* La2Cu16Ag (space group No. 160), Ag_Cu + Cu_Ag antisite pair, charge: 0: ML-DFT-r2SCAN energy to exchange two nearby atoms -0.20 eV
* GaCrS3 (space group No. 36): ML-r²SCAN+rVV10 bulk modulus 45.7 GPa